Machine-learning estimates, not calculations

Task: estimate the ML-r2SCAN+rVV10 result for t-ZrO$_{2}$(101) covered by orthorhombic CaSO$_{4}$(100).
Answer: work of separation per unit area 1.1 J/m²

Q: What does ML-r2SCAN+rVV10 give for sodalite-type Ca$_{4}$Al$_{6}$O$_{13}$(100) covered by cubic LuS(100) (remark: this method failed a lab check: work of separation)?
A: The work of separation per unit area is 1.4 J/m².

Q: What does ML-r2SCAN+rVV10 give for CaCu5-type ThIr$_{5}$(10-10) covered by rhombohedral Y$_{2}$C(10-14)?
A: The work of separation per unit area is 3.5 J/m².

Task: estimate the ML-r2SCAN+rVV10 result for orthorhombic CrB(010) covered by orthorhombic Ni$_{2}$Si(101).
Answer: work of separation per unit area 4.5 J/m²

Task: estimate the ML-r2SCAN+rVV10 result for NaCl-type TbN(100) covered by α-Ti$_{2}$Se(100) (remark: this method failed a lab check: work of separation).
Answer: work of separation per unit area 2.4 J/m²

Task: estimate the ML-r2SCAN+rVV10 result for Cmcm NiB(110) on Cmcm CaAg(001).
Answer: work of separation per unit area 2.7 J/m²

Task: estimate the ML-r2SCAN+rVV10 result for I4/mmm SrGa4(103) on P4/nbm BaAl2Te4(100) (remark: this method failed a lab check: work of separation).
Answer: work of separation per unit area 0.5 J/m²

Task: estimate the ML-r2SCAN+rVV10 result for Fm-3m CoSi2(111) on Im-3m W(110).
Answer: work of separation per unit area 4.5 J/m²

Q: What does ML-r2SCAN+rVV10 give for I41/amd WB(112) on Pm-3n Cr3Si(100)?
A: The work of separation per unit area is 5.2 J/m².

Q: What does ML-r2SCAN+rVV10 give for M'-type GdTaO$_{4}$(001) covered by MgCu2-type HfMo$_{2}$(100) (remark: this method failed a lab check: work of separation)?
A: The work of separation per unit area is 2.5 J/m².

Task: estimate the ML-r2SCAN+rVV10 result for α-V$_{3}$S(101) covered by oP$_{10}$-CrB$_{4}$(001).
Answer: work of separation per unit area 4.5 J/m²

Q: What does ML-r2SCAN+rVV10 give for cubic ZnSe(110) covered by cubic LuMg(100) (remark: this method failed a lab check: work of separation)?
A: The work of separation per unit area is 2.3 J/m².

Task: estimate the ML-r2SCAN+rVV10 result for I4/mmm Pa(110) on Pm-3m YbIn(111).
Answer: work of separation per unit area 2.4 J/m²

Q: What does ML-r2SCAN+rVV10 give for orthorhombic SrH$_{2}$(100) covered by hexagonal WN(0001) (remark: this method failed a lab check: work of separation)?
A: The work of separation per unit area is 2.4 J/m².

Task: estimate the ML-r2SCAN+rVV10 result for cubic SrMg(100) covered by body-centered cubic W(100).
Answer: work of separation per unit area 2.8 J/m²

Q: What does ML-r2SCAN+rVV10 give for hexagonal MoC(11-20) covered by hexagonal Zr(0001)?
A: The work of separation per unit area is 4.8 J/m².

Task: estimate the ML-r2SCAN+rVV10 result for monoclinic Al$_{2}$O$_{3}$(100) covered by hexagonal Be(10-10) (remark: this method failed a lab check: work of separation).
Answer: work of separation per unit area 0.5 J/m²

Task: estimate the ML-r2SCAN+rVV10 result for orthorhombic SrGd$_{2}$O$_{4}$(001) covered by cubic Mo$_{3}$Ga(110) (remark: this method failed a lab check: work of separation).
Answer: work of separation per unit area 2 J/m²

Q: What does ML-r2SCAN+rVV10 give for body-centered cubic V(100) covered by B1 HoAs(100)?
A: The work of separation per unit area is 2.7 J/m².

Q: What does ML-r2SCAN+rVV10 give for orthorhombic SrGa$_{2}$Te$_{4}$(110) covered by trigonal HfSe$_{2}$(0001)?
A: The work of separation per unit area is 0.2 J/m².

Q: What does ML-r2SCAN+rVV10 give for P63/mmc Co(0001) on Fm-3m YH2(111)?
A: The work of separation per unit area is 2.4 J/m².

Q: What does ML-r2SCAN+rVV10 give for orthorhombic LaInO$_{3}$(110) covered by inverse perovskite Ti$_{3}$AlN(110) (remark: this method failed a lab check: work of separation)?
A: The work of separation per unit area is 3.4 J/m².

Task: estimate the ML-r2SCAN+rVV10 result for C15 PrPt$_{2}$(100) covered by orthorhombic HfSi(110).
Answer: work of separation per unit area 3.2 J/m²

Q: What does ML-r2SCAN+rVV10 give for rhombohedral La$_{4}$Ti$_{3}$O$_{12}$(01-12) covered by 1T-PtTe$_{2}$(0001) (remark: this method failed a lab check: work of separation)?
A: The work of separation per unit area is 0.4 J/m².

Q: What does ML-r2SCAN+rVV10 give for tetragonal CoPt(001) covered by tetragonal NbP(001)?
A: The work of separation per unit area is 4.2 J/m².

Q: What does ML-r2SCAN+rVV10 give for NaCl-type NdN(100) covered by orthorhombic AlGaN$_{2}$(010) [wurtzite (10-10)]?
A: The work of separation per unit area is 1.5 J/m².

Task: estimate the ML-r2SCAN+rVV10 result for B2 TbZn(111) covered by CsCl-type VTc(110).
Answer: work of separation per unit area 3.4 J/m²

Task: estimate the ML-r2SCAN+rVV10 result for tetragonal Mo$_{5}$Ge$_{3}$(110) covered by FeSi-type PdGa(110).
Answer: work of separation per unit area 3.5 J/m²

Task: estimate the ML-r2SCAN+rVV10 result for hexagonal LaZn$_{5}$(0001) covered by tetragonal Ti$_{5}$Se$_{4}$(100).
Answer: work of separation per unit area 1.3 J/m²

Task: estimate the ML-r2SCAN+rVV10 result for rhombohedral NaN$_{3}$(11-20) covered by cubic Si(110).
Answer: work of separation per unit area 0.9 J/m²

Task: estimate the ML-r2SCAN+rVV10 result for tetragonal TaTe$_{4}$(100) covered by tetragonal WSi$_{2}$(001).
Answer: work of separation per unit area 0.9 J/m²

Q: What does ML-r2SCAN+rVV10 give for cubic Co$_{2}$MnGa(110) covered by TiSi$_{2}$(111) [Fddd]?
A: The work of separation per unit area is 3.4 J/m².